Estimates, from a fitted model

Columns: ML-estimated melting point [K]; ML-estimated formation enthalpy per atom [eV/atom]; ML-estimated modulus of elasticity [GPa]; ML-estimated compression modulus [GPa]; ML-estimated volume per atom [Å³ per atom]
trigonal copper(II) iodide (P-3m1, no. 164) | 654 -0.22 22.4 17.2 32.1
Rb3SF | 960 -1.9 30.7 22.7 29.9
cubic ytterbium disilicide (Fd-3m, no. 227) | 1564 -0.55 124 86 18.41
Ce26In9Ru8 | 1098 -0.50 58 52 28.0
Y2Er6HfFe3S17 | 1729 -1.9 90 82 20.9
AlO | 1923 -2.8 171 127 12.22
ordered Ga0.5In0.5 | 345 -0.03 29.7 47.0 22.6
Sr3S2O9 | 1475 -2.7 74 68 13.29
RbLuMo2S9Pb | 1134 -0.9 31.9 23.9 25.8
SrSb3 | 1024 -0.55 48.5 34.6 31.3
ZrFe | 1805 -0.19 171 137 16.30
cesium magnesium iodide | 777 -1.5 15.1 12.5 41.1
silver hydride | 696 0.19 52 55 11.25
Fe6CrO12 | 1504 -1.7 149 154 11.19
NbFe5Si2O12 | 1578 -2.2 131 135 11.28
YbTlS2 | 1443 -1.5 63 50 24.8